Predictions of a model fitted to DFT for known or invented materials.

* TaPbLaSrO₆ (Pc, no. 7), lanthanum vacancy, in the growth that favours it most: ML-r2SCAN with HSE06 band edges (remark: further charges may be stable) midgap formation energy -0.34 eV
* BeLi₆O₄ (P4₂/nmc, no. 137): ML-r2SCAN bulk modulus 100 GPa
* non-crystalline Mg₀.₆₈Al₀.₃₂O₁.₁₆: ML-r2SCAN+rVV10 (remark: a learned potential made the glass) elastic modulus 129 GPa
* LaNaSiTe₄ (P2₁, no. 4): ML-r2SCAN+rVV10 shear modulus 11.1 GPa
* InCuSr₂ (Amm2, no. 38): ML-r2SCAN bulk modulus 28.2 GPa
* Rh₄Ru₂In₃Nb₂Zr (P4/mmm, no. 123), (101) facet: an ML model of the study of adsorption in HSE06 (starting from r2SCAN+rVV10's structures) CO adsorption energy (HSE06) -2.22 eV
* GaP0.5625Sb0.4375/In0.4375Al0.5625As0.5Sb0.5 on In0.25Al0.75Sb(110): ML-HSE06 with spin–orbit coupling (remark: this method failed a lab check) barrier height for electrons going from GaP₀.₅₆₂₅Sb₀.₄₃₇₅ to In₀.₄₃₇₅Al₀.₅₆₂₅As₀.₅Sb₀.₅ 0.57 eV
* GeRe4Si2 (Cmmm): ML-PBEsol bulk modulus 251 GPa
* SnZr₂ (P6₃/mmc, no. 194), (10-11) facet: ML-r2SCAN work function φ 3.69 eV
* amorphous As53In24Se23: ML-r2SCAN (remark: a learned potential made the glass) εs 19.6
* Ni₄Er₃YbB₁₂C₂ (C2, no. 5): ML-r2SCAN enthalpy of formation -0.58 eV/atom
* AlP₀.₂₅As₀.₇₅/Al₀.₇₅In₀.₂₅P heterostructure, pseudomorphic on In₀.₁₈₇₅Al₀.₈₁₂₅As(001): ML-HSE06 with spin–orbit coupling (remark: this method failed a lab check) barrier height for electrons going from AlAs₀.₇₅P₀.₂₅ to In₀.₂₅Al₀.₇₅P -0.06 eV
* Mn₆TeWO₁₆ (P1, no. 1): ML-r2SCAN+U and HSE06 ε(0) 15.2
* film of dinickel germanide on aluminum nitride (10-10): ML-r2SCAN with HSE06 band edges (remark: this method failed a lab check) electron injection barrier 2.83 eV
* C₁₆H₁₂O₁₁U (P-1, no. 2): ML-r2SCAN mean linear CTE at 300 K 16.4 ppm/°C
* ruthenium (10-11) contact to tungsten disulfide monolayer: ML-r2SCAN+rVV10 unrelaxed separation energy per unit area 1.58 J/m²
* TaCuO₃ (Pnma, no. 62): ML-r2SCAN ε_inf 7.66
* non-crystalline SiZrOxNy (Si:Zr = 85:15, O:N = 67:33): ML-r2SCAN+rVV10 (remark: a learned potential made the glass) ΔE_form -2.33 eV/atom
* Sn₃BAs₅ (P3m1, no. 156): ML-r2SCAN+rVV10 predicted energy band gap 0.00 eV
* OsZr₅Te₃ (Pnma, no. 62): ML-r2SCAN ρ(300 K) 148 μΩ·cm
* P212121 BaSiO3(001) on F-43m CdTe(110): ML-r2SCAN+rVV10 (remark: this method failed a lab check) work per unit area to separate the interface into two free surfaces 0.37 J/m²
* monolayer WS2 on NiAl(110): ML-r2SCAN+rVV10 with HSE06 band edges (remark: this method failed a lab check) electron injection barrier 0.68 eV
* In0.6875Ga0.3125As0.875Sb0.125/In0.125Al0.0625Ga0.8125As0.6875Sb0.3125 on GaAs(001): ML-HSE06 with spin–orbit coupling (remark: this method failed a lab check) barrier height for electrons going from In₀.₆₈₇₅Ga₀.₃₁₂₅As₀.₈₇₅Sb₀.₁₂₅ to In₀.₁₂₅Al₀.₀₆₂₅Ga₀.₈₁₂₅As₀.₆₈₇₅Sb₀.₃₁₂₅ 0.53 eV
* iridium (100) contact to hafnium diselenide monolayer: ML-r2SCAN+rVV10 unrelaxed separation energy per unit area 1.54 J/m²
* Sb (C2/m), dilute La solute: ML-r2SCAN+rVV10 solution enthalpy referenced to the pure solute element -1.72 eV
* ZrYAgSe₄ (Imma, no. 74): ML-r2SCAN+rVV10 (remark: without LO-TO splitting) highest Γ-point phonon frequency 248 cm-1
* Sc₃GeN₂ (P6₃/mmc, no. 194): ML-HSE06 predicted energy band gap 0.00 eV
* BaLaGaO4 (P21/m): ML-DD-r2SCANH with spin-orbit coupling predicted energy band gap 6.51 eV
* Zr3Ni3Sb4 (I-43d), (110) surface: ML-r2SCAN+rVV10 surface energy per unit area 1.65 J/m²
* Cs₉As₂PO₃F₁₈ (P4/mbm, no. 127): ML-r2SCAN+rVV10 shear modulus 9.7 GPa
* Ga₂I₃BrO₉ (P2₁/c, no. 14): ML-HSE06 predicted energy band gap 4.00 eV
* AlCa₃N₃ (P2₁/c, no. 14), (11-1) facet: ML-r2SCAN+rVV10 IP 2.72 eV